Estimated by a model fitted to DFT

{"formula": "P63/mmc Ru(10-10) on I4/m Ta4N5(100)", "xc": "surrogate r2SCAN+rVV10", "work of separation [J/m²]": 3.79}
{"formula": "Pm-3m ScAl3(111)/P6/mmm MgB2(0001)", "xc": "surrogate r2SCAN+rVV10", "work of separation [J/m²]": 3.92}
{"formula": "Pm-3m PrCd(100)/Pm-3m BaZrO3(100)", "xc": "surrogate r2SCAN+rVV10", "remark": "this method failed a lab check: work of separation", "work of separation [J/m²]": 1.67}
{"formula": "Fd-3m TiW(100) [bcc (100)] on Fm-3m MgO(100)", "xc": "surrogate r2SCAN+rVV10", "remark": "this method failed a lab check: work of separation", "work of separation [J/m²]": 0.9}
{"formula": "Pm-3n Nb3Ge(100)/P4/nmm LaOF(001)", "xc": "surrogate r2SCAN+rVV10", "remark": "this method failed a lab check: work of separation", "work of separation [J/m²]": 1.36}
{"formula": "Pm-3m NbIr3(100) on Fd-3m HfW2(110)", "xc": "surrogate r2SCAN+rVV10", "work of separation [J/m²]": 5.74}
{"formula": "Pm-3m TlBr(100)/I41/a ZrGeO4(001)", "xc": "surrogate r2SCAN+rVV10", "work of separation [J/m²]": 0.24}
{"formula": "La(111) on ZrO2(111) (baddeleyite structure)", "xc": "surrogate r2SCAN+rVV10", "remark": "this method failed a lab check: a work of adhesion's change between two substrates", "work of separation [J/m²]": 1.6}